{"formula": "amorphous silicon aluminum boron lithium oxide (Si0.66Al0.22B0.08Li0.04O1.79)", "xc": "ML-r²SCAN+rVV10", "remark": "a learned potential made the glass", "formation energy [eV per atom]": -3.0}
{"formula": "Fm-3m lithium chloride (100)/Ibam silicon disulfide (010) interface", "xc": "ML-r²SCAN+rVV10 with HSE06 band edges", "VBM of the film relative to the substrate [eV]": -0.8}
{"formula": "NaMgSr4V6O16", "sg": "No. 166", "xc": "ML-DFT (r2SCAN)", "elastic shear modulus [GPa]": 92}
{"formula": "Ba3Li10Y2Co6S17", "sg": "R3m", "case": "(01-18) surface, from the bulk band edges", "xc": "ML-hybrid DFT (HSE06)", "valence band maximum below the vacuum level [eV]": 5.2}
{"formula": "Im-3m sodium(111) deposited on I41/amd thorium silicate (110), coincidence cell 2", "xc": "ML-r²SCAN+rVV10", "remark": "this method failed a lab check", "interfacial work of separation [J m-2]": 0.6}
{"formula": "TaZn", "sg": "Imma", "case": "(112) surface", "xc": "ML-DFT (r2SCAN)", "ΔE_H* (r2SCAN) [eV]": -1.0}
{"formula": "Li2O2", "sg": "Pnnm", "case": "(121) surface", "xc": "ML-DFT (r2SCAN)", "surface energy σ [J m-2]": 0.8}
{"formula": "YIr2 on SiGe(110)", "xc": "ML-r²SCAN with HSE06 band edges", "remark": "this method failed a lab check", "Schottky barrier height for electrons [eV]": 0.7}
{"formula": "scandium arsenide contact to silicon(110)", "xc": "ML-DFT (r2SCAN)", "interfacial energy γ [J m-2]": 1.1}
{"formula": "ZnAl2GeSe6", "sg": "No. 43", "xc": "ML-r²SCAN+rVV10", "electron effective mass m* [m₀]": 0.6}
{"formula": "KLiS2 (potassium lithium sulfide)", "sg": "No. 63", "xc": "ML-DFT (r2SCAN)", "electron effective mass m* [m₀]": 0.5}
{"formula": "C18H20N2Te2", "sg": "No. 2", "xc": "ML-r²SCAN+rVV10", "electron effective mass m* [m₀]": 3}